ML-r2SCAN with HSE06 band edges gives N on S's site in CaHgSiS4 (space group Ama2) (remark: further charges may be stable) a (0/+1) thermodynamic transition level above the valence band edge of 0.6 eV.
ML-HSE06 gives a vacant P site in rhombohedral Ag2TaO2(PO4) (space group #148) (remark: further charges may be stable) a (0/+1) thermodynamic transition level above the valence band edge of 0.8 eV.
ML-HSE06 predicts that As replacing O in monoclinic lanthanum orthovanadate (remark: further charges may be stable) has a (0/+1) thermodynamic transition level above the valence band edge of 3.2 eV.
ML-HSE06 predicts that Se on the Zn site in rhombohedral Zn2InPSe2 (space group #160) (remark: further charges may be stable) has a (0/+1) thermodynamic transition level above the valence band edge of 0.5 eV.
ML-HSE06 predicts that Co on Mg's site in Mg3N2 (space group Ia-3) (remark: further charges may be stable) has a (0/+1) thermodynamic transition level above the valence band edge of 1.0 eV.
ML-HSE06 predicts that Ga on the Li site in tetragonal LiGaTe2 (lithium gallium ditelluride) (space group #122) (remark: further charges may be stable) has a (0/+1) thermodynamic transition level above the valence band edge of 1.4 eV.
ML-r2SCAN with HSE06 band edges gives Eu on the Ga site in orthorhombic europium gallium oxide (EuGaO3) (space group #62) (remark: further charges may be stable) a (0/+1) thermodynamic transition level above the valence band edge of 1.0 eV.
ML-HSE06 gives Se on the Hg site in orthorhombic mercury calcium selenide (HgCa3Se4) (space group #31) (remark: further charges may be stable) a (0/+1) thermodynamic transition level above the valence band edge of 0.7 eV.
ML-r2SCAN+rVV10 with HSE06 band edges gives S on Se's site in CsNpSeS (space group Fmm2) (remark: further charges may be stable) a (0/+1) thermodynamic transition level above the valence band edge of 0.0 eV.
ML-DD-RSH-CAM gives Al on Mg's site in Mg5Ga6O14 (space group Pmma) (remark: further charges may be stable) a (0/+1) thermodynamic transition level above the valence band edge of 6.3 eV.
ML-HSE06 gives O vacancy in Cu3GeO5 (space group I4/mcm) (remark: further charges may be stable) a (0/+1) thermodynamic transition level above the valence band edge of 1.1 eV.
ML-r2SCAN with HSE06 band edges predicts that Ge on In's site in InGa3N4 (space group P-43m) (remark: further charges may be stable) has a (0/+1) thermodynamic transition level above the valence band edge of 2.1 eV.